Values estimated by a neural network for possibly hypothetical materials (not simulated directly)

When RaAlGeH in P3m1, No. 156 is calculated with ML-r²SCAN, the static εr is 18.5.
We ran ML-HSE on Ba₅O(PO₄)₃ in P6₃/m, No. 176 and found that its ion-clamped dielectric constant is 2.82.